Estimated by a model fitted to DFT

Calculations on R-3c alumina(0001) deposited on Fddd RuAl₂(001) with estimated r2SCAN+rVV10 yield a work of separation of 1.6 J/m².
With estimated r2SCAN+rVV10, we obtain for P4/mbm Hf3Ge2(100) on P6/mmm NdGa2(0001) a work of separation of 2.9 J/m².
Calculations on bismuth oxide (−101) with a chromium(110) overlayer with estimated r2SCAN+rVV10 (remark: this method failed a lab check: a work of adhesion's change between two substrates) yield a work of separation of 2.1 J/m².
With estimated r2SCAN+rVV10, we obtain for Pm-3m Fe4N(111) on R-3 CaSnO3(0001) (remark: this method failed a lab check: work of separation) a work of separation of 1.3 J/m².